Surrogate-model predictions

{"compound": "cubic Ir₂P(111) with a cubic TbMg(100) overlayer", "method": "ML-r2SCAN+rVV10", "work of separation [J/m²]": 3.96}
{"compound": "P63/mmc Nb2AlC(0001) on R-3m Ti8C5(0001)", "method": "ML-r2SCAN+rVV10", "work of separation [J/m²]": 5.98}
{"compound": "hexagonal Ti(101̄1) with a cubic LaB₆(111) overlayer", "method": "ML-r2SCAN+rVV10", "work of separation [J/m²]": 3.66}
{"compound": "hexagonal NiSb(101̄0) with a tetragonal WSi₂(101) overlayer", "method": "ML-r2SCAN+rVV10", "work of separation [J/m²]": 1.7}
{"compound": "P-3m1 La2O2S(01-11) on P21/c ZnAs2(100)", "method": "ML-r2SCAN+rVV10", "work of separation [J/m²]": 0.52}
{"compound": "rhombohedral KNdS₂(0001) with a cubic NiMnSb(100) overlayer", "method": "ML-r2SCAN+rVV10", "remark": "this method failed a lab check: work of separation", "work of separation [J/m²]": 0.4}
{"compound": "cubic NiO(100) with a cubic LaPd₃(100) overlayer", "method": "ML-r2SCAN+rVV10", "remark": "this method failed a lab check: work of separation", "work of separation [J/m²]": 1.69}
{"compound": "orthorhombic Co₂Si(001) with an orthorhombic Cr₃C₂(001) overlayer", "method": "ML-r2SCAN+rVV10", "work of separation [J/m²]": 4.6}
{"compound": "cubic CoCr₂O₄(100) with a cubic TiN(100) overlayer", "method": "ML-r2SCAN+rVV10", "remark": "this method failed a lab check: work of separation", "work of separation [J/m²]": 2.95}
{"compound": "cubic ZrMo₂(110) with an orthorhombic HfGe₂(010) overlayer", "method": "ML-r2SCAN+rVV10", "work of separation [J/m²]": 3.91}
{"compound": "orthorhombic Ag₂GeS₃(100) with a cubic LaH₂(111) overlayer", "method": "ML-r2SCAN+rVV10", "remark": "this method failed a lab check: work of separation", "work of separation [J/m²]": 1.93}
{"compound": "tetragonal RuO₂(110) with a cubic Pd(100) overlayer", "method": "ML-r2SCAN+rVV10", "work of separation [J/m²]": 2.03}
{"compound": "orthorhombic Ba₂ZnAs₂(010) with an orthorhombic CsS(011) overlayer", "method": "ML-r2SCAN+rVV10", "work of separation [J/m²]": 0.37}
{"compound": "cubic TaC(100) with a hexagonal Ta₃AlC₂(0001) overlayer", "method": "ML-r2SCAN+rVV10", "work of separation [J/m²]": 3.91}
{"compound": "Pm-3m YAg(111) on Fm-3m BaF2(110)", "method": "ML-r2SCAN+rVV10", "remark": "this method failed a lab check: work of separation", "work of separation [J/m²]": 1.15}
{"compound": "Tl(0001) on top of TiSi-terminated Ti₅Si₃(0001)", "method": "ML-r2SCAN+rVV10", "remark": "this method has passed no lab check, and failed one on pairs that react", "work of separation [J/m²]": 1.42}
{"compound": "rhombohedral Ba₃W₂O₉(011̄2) with a cubic V(110) overlayer", "method": "ML-r2SCAN+rVV10", "remark": "this method failed a lab check: work of separation", "work of separation [J/m²]": 1.91}
{"compound": "Fm-3m MgO(100) on I-42m Cu2CdGeSe4(001)", "method": "ML-r2SCAN+rVV10", "work of separation [J/m²]": 0.52}
{"compound": "Ta(110) on top of Cu₂O(111)", "method": "ML-r2SCAN+rVV10", "remark": "this method failed a lab check: a work of adhesion's change between two substrates", "work of separation [J/m²]": 3.61}
{"compound": "tetragonal AlInP₂(100) [zincblende (110)] with a cubic LaPt₂(111) overlayer", "method": "ML-r2SCAN+rVV10", "remark": "this method failed a lab check: work of separation", "work of separation [J/m²]": 1.92}
{"compound": "P63/mmc V2GaC(0001) on Pm-3n Nb3Au(100)", "method": "ML-r2SCAN+rVV10", "work of separation [J/m²]": 4.72}
{"compound": "hexagonal LaSeF(0001) with a rhombohedral Sb₂Te₃(0001) overlayer", "method": "ML-r2SCAN+rVV10", "work of separation [J/m²]": 0.37}
{"compound": "I4/mcm CoSn2(101) on I4/mmm Ba2SnO4(001)", "method": "ML-r2SCAN+rVV10", "remark": "this method failed a lab check: work of separation", "work of separation [J/m²]": 0.67}
{"compound": "I4/mcm SrS2(112) on I4/mmm Tb2O2Te(103)", "method": "ML-r2SCAN+rVV10", "work of separation [J/m²]": 0.86}